# A fitted model's guesses for materials that may not exist (not simulated directly)

When LaGaN2 (P4/nmm) is calculated with ML-r2SCAN, the formation energy per atom is -0.96 eV atom⁻¹.

When Ag3La(CN)6 (No. 162) is calculated with ML-r2SCAN, the formation energy per atom is 0.03 eV atom⁻¹.

We ran ML-r2SCAN on Zr27MoSe26 (No. 187) and found that its formation energy per atom is -1.42 eV atom⁻¹.

We ran ML-r2SCAN on Mn3FeTe4Pd8 (P4/mmm) and found that its formation energy per atom is -0.34 eV atom⁻¹.